Read every value below as a machine-learned estimate of what the stated method would give, not as a calculation or measurement. Some random noise has been added.

For reference, the ML-estimated r²SCAN interfacial dopant segregation energy for a single aluminum atom replacing Si at the junction of Ni2In3 (relaxed from COD 1538148) and Si(100) (remark: an idealized interface) is -1.34 eV.
For an interstitial tungsten atom placed at the Au-on-Si(110) interface (remark: an idealized interface), the segregation energy (dopant energy at the best interface site minus that inside the semiconductor) at the ML-estimated r²SCAN level of theory is -2.0 eV.
This section concerns boron on a host lattice site at the Ti2In5 (relaxed from COD 7222709)/Si(111) interface (remark: an idealized interface), whose solute segregation energy (energy with the dopant at its preferred interface site less that with it in the semiconductor) in ML-estimated r²SCAN is about -1.24 eV.
For an interface between ScIr2 and Ge(111) containing the Ru_i defect (remark: an idealized interface), we find the ML-estimated r²SCAN segregation energy (final minus initial energy as the dopant leaves the semiconductor interior for the best interface site) to be about -2.43 eV.
Question: For tellurium occupying one Si site at the interface of Si(111) with an overlayer of RhSn (remark: an idealized interface), what is the best-site segregation energy (interface minus semiconductor interior) in ML-estimated r²SCAN? Answer: -1.9 eV.
Checked the ML-estimated r²SCAN segregation energy per atom (most stable interface position minus a position inside the semiconductor) for a single aluminum interstitial placed at the W-on-SiGe(100) interface (remark: an idealized interface) and got -2.5 eV.
In the ML-estimated r²SCAN description of interstitial chlorine at the plane of contact between TiNi3 and Si(111) (remark: an idealized interface), the best-site segregation energy (interface minus semiconductor interior) is -4.4 eV.
System: interstitial chromium at the interface of Nb3Au2 on SiGe(110) (remark: an idealized interface); functional: ML-estimated r²SCAN; segregation energy per dopant atom: -3.6 eV.
For a single arsenic atom replacing Ge at the junction of NbGe2 (CrSi2 type) and Ge(110) (remark: an idealized interface), the energy of segregation (dopant at the optimal interface site minus dopant in the semiconductor) at the ML-estimated r²SCAN level of theory is -1.2 eV.
For reference, the ML-estimated r²SCAN bulk-to-interface segregation energy for antimony occupying one Si site located at the SiGe(110)/Sn boundary (remark: an idealized interface) is -1.24 eV.
ML-estimated r²SCAN predicts the interfacial dopant segregation energy for chromium at an interstitial site at the junction of Au and Si(111) (remark: an idealized interface) to be -1.1 eV.
Here the dopant segregation energy (best interface site relative to the semiconductor interior, negative if the interface is preferred) for selenium occupying one Si site placed at the Fe3Si (D03)-on-SiGe(110) interface (remark: an idealized interface) is given by ML-estimated r²SCAN as -2.49 eV.
Turning to an interface between Mo and Si(100) containing an interstitial vanadium atom (remark: an idealized interface), the ML-estimated r²SCAN segregation energy (negative when the best interface site is more stable than a site inside the semiconductor) amounts to -2.4 eV.
ML-estimated r²SCAN predicts the interface segregation energy for arsenic occupying one Si site sitting between the NiGe film and the SiGe(100) surface (remark: an idealized interface) to be -1.04 eV.
ML-estimated r²SCAN dopant segregation energy (best interface site relative to the semiconductor interior, negative if the interface is preferred) for an extra hydrogen atom between lattice sites located at the Si(100)/Ta2Si boundary (remark: an idealized interface): about -1.11 eV.
The predicted interfacial segregation energy (energy at the preferred interface site, taking the semiconductor interior as zero) for the MgPd/Si(111) interface with the hydrogen interstitial (remark: an idealized interface), using ML-estimated r²SCAN, is about -0.9 eV.
The ML-estimated r²SCAN data give the segregation energy per dopant atom for substitutional magnesium at the buried interface of YSb-covered Si(100) (remark: an idealized interface) as about -2.5 eV.
The ML-estimated r²SCAN data give the segregation energy (dopant energy at the best interface site minus that inside the semiconductor) for gold at an interstitial site at the plane of contact between NbGe2 and Ge(110) (remark: an idealized interface) as -3.44 eV.
